Estimated by a model fitted to DFT

According to estimated HSE06, substitutional Sb on the Si site complexed with the Cr interstitial in zinc-blende SiGe (alloy with ordered site occupancy) has a binding energy (energy cost of separating the pair) for Sb_{Si}^1+ + Cr_{i}^1+ -> (Sb_{Si}–Cr_{i})^2+ of -0.24 eV. According to ML-HSE06, substitutional Al on the Ga site complexed with substitutional K on the Ga site in GaAs (gallium arsenide) has a binding energy (energy cost of separating the pair) for Al_{Ga}^0 + K_{Ga}^0 -> (Al_{Ga}–K_{Ga})^0 of 0.21 eV. At the estimated HSE06 level, substitutional Mn on the Al site complexed with an O-on-Al antisite in rhombohedral perovskite lanthanum aluminate shows a binding energy (energy cost of separating the pair) for Fermi level at the conduction band minimum of -0.31 eV. According to estimated HSE06, substitutional F on the O site complexed with the Cu interstitial in quartz (silica) (P3221, trigonal) has a binding energy (energy cost of separating the pair) for neutral pair from neutral constituents of 4.15 eV. At the estimated HSE06 level, substitutional Bi on the Si site complexed with substitutional Sb on the C site in 4H-silicon carbide (P63mc, hexagonal) shows a binding energy (energy cost of separating the pair) for neutral pair from neutral constituents of 1.45 eV. According to estimated HSE06, substitutional Na on the Ga site complexed with substitutional Re on the Ga site in beta-gallium oxide has a binding energy (energy cost of separating the pair) for Na_{Ga}^2- + Re_{Ga}^2+ -> (Na_{Ga}–Re_{Ga})^0 of 1.76 eV. According to ML-predicted HSE06, Ba on Al's site next to Mg on Al's site in zinc-blende AlAs (F-43m) has a binding energy (energy cost of separating the pair) for Ba_{Al}^1+ + Mg_{Al}^1- + h⁺ -> (Ba_{Al}–Mg_{Al})^1+ of 0.46 eV. At the surrogate HSE06 level, substitutional P on the Ge site complexed with the vanadium interstitial in rutile germanium dioxide (P42/mnm, tetragonal) shows a binding energy (energy cost of separating the pair) for P_{Ge}^1- + vanadium_{i}^0 -> (P_{Ge}–vanadium_{i})^1- of 1.68 eV. According to ML-estimated HSE06, Hf on Mg's site next to interstitial H in MgO (Fm-3m) has a binding energy (energy cost of separating the pair) for Hf_{Mg}^1+ + H_{i}^1- -> (Hf_{Mg}–H_{i})^0 of 1.36 eV. According to ML-estimated HSE06, F on O's site next to Nb on Hf's site in monoclinic HfO2 (P21/c) has a binding energy (energy cost of separating the pair) for Fermi level in the middle of the gap of -0.31 eV. According to ML-estimated HSE06, substitutional Al on the Ga site complexed with the Cu interstitial in GaN (gallium nitride) has a binding energy (energy cost of separating the pair) for Fermi level at the valence band maximum of 0.02 eV. At the ML-predicted HSE06 level, substitutional B on the Ti site complexed with the Na interstitial in rutile (titanium dioxide) shows a binding energy (energy cost of separating the pair) for Fermi level at the host's own trapped hole's level of 0.34 eV. According to surrogate HSE06, substitutional Se on the O site complexed with substitutional W on the Zr site in monoclinic zirconia has a binding energy (energy cost of separating the pair) for Fermi level in the middle of the gap of 0.5 eV. At the ML-predicted HSE06 level, the H interstitial complexed with the Mn interstitial in Si (silicon) shows a binding energy (energy cost of separating the pair) for neutral pair from neutral constituents of 2.22 eV. At the ML-predicted HSE06 level, substitutional Mg on the Sn site complexed with the Cr interstitial in α-tin monoxide shows a binding energy (energy cost of separating the pair) for neutral pair from neutral constituents of 2.02 eV. According to surrogate HSE06, substitutional K on the In site complexed with substitutional Te on the P site in InP (indium phosphide) has a binding energy (energy cost of separating the pair) for neutral pair from neutral constituents of 1.53 eV. At the estimated HSE06 level, substitutional Fe on the Zn site complexed with substitutional Mn on the Zn site in InGaZnO4 (IGZO) (P2/m, monoclinic) (alloy with ordered site occupancy) shows a binding energy (energy cost of separating the pair) for Fermi level in the middle of the gap of 0.17 eV. According to ML-estimated HSE06, Cl on O's site next to Se on O's site in alpha-Al2O3 (R-3c) has a binding energy (energy cost of separating the pair) for Fermi level at the valence band maximum of -0.49 eV. According to ML-estimated HSE06, substitutional Mn on the Al site complexed with the Li interstitial in AlN (aluminum nitride) has a binding energy (energy cost of separating the pair) for neutral pair from neutral constituents of 4.21 eV. At the surrogate HSE06 level, substitutional Ga on the W site complexed with substitutional Mo on the W site in 2H-tungsten disulfide (P63/mmc, hexagonal) shows a binding energy (energy cost of separating the pair) for Ga_{W}^1- + Mo_{W}^0 -> (Ga_{W}–Mo_{W})^1- of -0.13 eV. At the estimated HSE06 level, substitutional Ga on the B site complexed with the Mn interstitial in zinc-blende boron arsenide shows a binding energy (energy cost of separating the pair) for Ga_{B}^0 + Mn_{i}^0 -> (Ga_{B}–Mn_{i})^0 of 0.08 eV. According to ML-estimated HSE06, Al on Ti's site next to P on Sr's site in tetragonal SrTiO3 (I4/mcm) has a binding energy (energy cost of separating the pair) for neutral pair from neutral constituents of 2.9 eV. According to ML-estimated HSE06, substitutional B on the Zn site complexed with substitutional Ti on the Zn site in ZnTe (zinc telluride) has a binding energy (energy cost of separating the pair) for B_{Zn}^1+ + Ti_{Zn}^0 -> (B_{Zn}–Ti_{Zn})^1+ of 0.23 eV. According to ML-estimated HSE06, Mg on a lattice site complexed with the H interstitial in Ge (germanium) has a binding energy (energy cost of separating the pair) for neutral pair from neutral constituents of 1.77 eV. At the estimated HSE06 level, As on Zr's site next to Na on Hf's site in HfZrO4 (Pc) (an ordered alloy) shows a binding energy (energy cost of separating the pair) for As_{Zr}^1+ + Na_{Hf}^3- -> (As_{Zr}–Na_{Hf})^2- of 1 eV. According to ML-HSE06, Cl on O's site next to interstitial Li in wurtzite ZnO (P63mc) has a binding energy (energy cost of separating the pair) for Fermi level at the valence band maximum of -0.43 eV. At the surrogate HSE06 level, substitutional Br on the O site complexed with substitutional La on the In site in c-indium oxide shows a binding energy (energy cost of separating the pair) for Br_{O}^3+ + La_{In}^0 -> (Br_{O}–La_{In})^3+ of 0.22 eV. At the ML-predicted HSE06 level, substitutional O on the F site complexed with substitutional W on the Ca site in CaF2 (calcium fluoride) (Fm-3m, cubic) shows a binding energy (energy cost of separating the pair) for neutral pair from neutral constituents of 3.87 eV. At the ML-estimated HSE06 level, substitutional Hf on the Be site complexed with substitutional Y on the Be site in bromellite (beryllium oxide) shows a binding energy (energy cost of separating the pair) for Hf_{Be}^1+ + Y_{Be}^1+ -> (Hf_{Be}–Y_{Be})^2+ of -0.19 eV. According to ML-predicted HSE06, substitutional Al on the Mo site complexed with substitutional Re on the Mo site in 2H-molybdenum disulfide has a binding energy (energy cost of separating the pair) for Fermi level at the conduction band minimum of 0.73 eV. At the ML-HSE06 level, substitutional Ca on the La site complexed with substitutional Hf on the La site in hexagonal lanthanum oxide (P-3m1, trigonal) shows a binding energy (energy cost of separating the pair) for Fermi level in the middle of the gap of 0.31 eV. According to ML-estimated HSE06, the H interstitial complexed with the N interstitial in tetragonal rutile tin dioxide has a binding energy (energy cost of separating the pair) for neutral pair from neutral constituents of 2.06 eV.